Formula  Symmetry  Case  Theory  Remark  Result
La28Ni26IrOs7(010) surface  No. 25  -  ML-r²SCAN  -  work function Φ 2.51 eV
MgOs2B2(001) surface  No. 131  -  ML-RPBE  -  E_ads of CO (RPBE) -1.45 eV
LaPtAgAl2  No. 129  -  ML-r²SCAN  -  bulk modulus B0 101 GPa
MgIn/In2AsP(001) metal-semiconductor junction  -  -  ML-r²SCAN  -  interfacial energy γ 0.17 J/m2
Ba3In2O6(001) (I4/mmm)/RuGe(100) (P2_13) interface  -  -  ML-r2SCAN+rVV10 with HSE06 band edges  -  VBO (film relative to the substrate) -1.88 eV
Y3MgP  No. 221  neutral P vacancy (V_P), at the P-rich extreme  ML-r²SCAN  -  defect formation energy 4.29 eV
Cd0.25Mg0.75S0.3125Se0.6875–HgTe heterointerface, coherently strained to (001)-oriented In0.25Al0.75Sb  -  -  ML-HSE06 + SOC  this method failed a lab check  CBO (second layer relative to the first layer) -1.00 eV
ordered InAgTe0.8Se1.2  No. 29  -  ML-r²SCAN  -  εs 12.3
Cu2GeTe3(010) (Imm2)/Ga2O3(100) (C2/m) interface  -  -  ML-r2SCAN+rVV10 with HSE06 band edges  this method failed a lab check  barrier height ΦBn 0.82 eV
In3GaTe3S2  P21/c  -  ML-r²SCAN  without LO-TO splitting  maximum zone-center phonon frequency (no LO-TO splitting) 344 cm^-1
cotunnite SrF2  -  F vacancy (V_F)  ML-r2SCAN with HSE06 band edges  further charges may be stable  (0/+1) level relative to the valence band maximum 7.33 eV
LiBeAs(001) surface  No. 129  -  ML-r²SCAN  -  ionization energy 3.18 eV